Estimates, from a fitted model

compound | ML-estimated ionization energy [eV]
S4Ta is 5.33
MgCuSeCl is 5.98
CsCa0.92Tm0.08Cl2.25Br0.75 is 7.24
AlKSe2 is 5.82
Cd3Mn2Se5 is 6.24
InSb0.06As0.94 is 5.29
FMgPbSe is 5.31
orthorhombic SnH5CBr3As2 (#38) is 6.04
HfS0.7Se1.3 is 6.42
N5Nb3 is 5.71
I7Nb3 is 5.01
Hf2HgSe5 is 5.95
As7NaSi2Zn6 is 4.81
RbSe is 3.59
K2Rb3I5 is 6.53
Sr3As2 is 3.32